Machine-learning estimates, not calculations

At the ML-HSE06 level, Mg substituting for Hf next to a Se atom occupying an O site in polar orthorhombic HfO2 shows a charge-conserving binding energy for Mg_Hf(0) + Se_O(+4) → Mg_Hf–Se_O(+4) of 3.85 eV. According to surrogate HSE06, a complex of the Bi_Si substitutional defect and one As atom in place of a host Si atom at nearest-neighbour separation in 4H-SiC (remark: shallow levels aren't counted) has a ε(+2/0) referenced to the valence band edge of 1.99 eV. At the ML-estimated HSE06 level, a Na_Al substitution beside Be substituting for Al in sapphire (Al2O3) shows a pair binding energy (Be_Al(0) + Na_Al(0) → Be_Al–Na_Al(0)) of 1.31 eV.